Predictions of a model fitted to DFT for known or invented materials

With ML-r²SCAN with HSE06 band edges, we obtain for a film of WSi<sub>2</sub> on O-terminated diamond(111) (remark: this method failed a lab check) an electron barrier of 2.72 eV.
With ML-r²SCAN with HSE06 band edges, we obtain for a film of HfGe<sub>2</sub> on 3C-SiC(001) (remark: this method failed a lab check) an electron barrier of 0.44 eV.
Calculations on a film of TaB<sub>2</sub> on AlN(000-1) with ML-r²SCAN with HSE06 band edges (remark: this method failed a lab check) yield an electron barrier of 2.46 eV.
Calculations on a film of ErZn<sub>12</sub> on SiGe(110) with ML-r²SCAN with HSE06 band edges (remark: this method failed a lab check; 4f levels left out) yield an electron barrier of 0.66 eV.
With ML-r²SCAN with HSE06 band edges, we obtain for a film of MoN on GaN(000-1) (remark: this method failed a lab check) an electron barrier of 1.45 eV.
With ML-r²SCAN with HSE06 band edges, we obtain for a film of PdIn on β-Ga<sub>2</sub>O<sub>3</sub>(-201) (remark: this method failed a lab check) an electron barrier of 0.73 eV.
With ML-r²SCAN with HSE06 band edges, we obtain for a film of WIr on O-terminated diamond(001) (remark: this method failed a lab check) an electron barrier of 3.43 eV.
Calculations on Ag3In on 6H-SiC(000-1) with ML-r²SCAN with HSE06 band edges (remark: this method failed a lab check) yield an electron barrier of 2.53 eV.
Calculations on a film of Ru<sub>2</sub>B<sub>3</sub> on GaSb(001) with ML-r²SCAN with HSE06 band edges (remark: this method failed a lab check) yield an electron barrier of 0.32 eV.
With ML-r²SCAN with HSE06 band edges, we obtain for a film of ZrAl<sub>3</sub> on c-BN(110) (remark: this method failed a lab check) an electron barrier of 2.66 eV.
Calculations on a film of VIr<sub>3</sub> on Si(111), with Sn segregated at the interface with ML-r²SCAN with HSE06 band edges (remark: this method failed a lab check) yield an electron barrier of 0.68 eV.
With ML-r²SCAN with HSE06 band edges, we obtain for ReSi on 4H-SiC(0001) (remark: this method failed a lab check) an electron barrier of 1.31 eV.
Calculations on a film of BePd on GaAs(001) with ML-r²SCAN with HSE06 band edges (remark: this method failed a lab check) yield an electron barrier of 0.69 eV.
Calculations on a film of LuSi on CdTe(110) with ML-r²SCAN with HSE06 band edges (remark: this method failed a lab check) yield an electron barrier of 0.00 eV.
With ML-r²SCAN with HSE06 band edges, we obtain for a film of Rh<sub>2</sub>Sn on AlP(001) (remark: this method failed a lab check) an electron barrier of 0.81 eV.
Calculations on a film of RhPb on AlP(110) with ML-r²SCAN with HSE06 band edges (remark: this method failed a lab check) yield an electron barrier of 0.85 eV.
With ML-r²SCAN with HSE06 band edges, we obtain for a film of NbS on Si(110) (remark: this method failed a lab check) an electron barrier of 0.22 eV.
Calculations on a film of Zr<sub>2</sub>Si on In<sub>2</sub>AsP(110) with ML-r²SCAN with HSE06 band edges (remark: this method failed a lab check) yield an electron barrier of -0.08 eV.
Calculations on a film of Sc<sub>3</sub>In on InAlAs<sub>2</sub>(001) with ML-r²SCAN with HSE06 band edges (remark: this method failed a lab check) yield an electron barrier of 0.22 eV.
Calculations on a film of YSe on ZnS(110) with ML-r²SCAN with HSE06 band edges (remark: this method failed a lab check) yield an electron barrier of 1.05 eV.
Calculations on a film of Mo<sub>2</sub>N on 3C-SiC(001) with ML-r²SCAN with HSE06 band edges (remark: this method failed a lab check) yield an electron barrier of 0.55 eV.
With ML-r²SCAN with HSE06 band edges, we obtain for a film of Zr<sub>3</sub>Ga<sub>2</sub> on 3C-SiC(110) (remark: this method failed a lab check) an electron barrier of 0.48 eV.
With ML-r²SCAN with HSE06 band edges, we obtain for a film of Zr<sub>2</sub>Rh on GaAs(110) (remark: this method failed a lab check) an electron barrier of 0.48 eV.
With ML-r²SCAN with HSE06 band edges, we obtain for a film of AuGa<sub>2</sub> on AlN(10-10) (remark: this method failed a lab check) an electron barrier of 2.62 eV.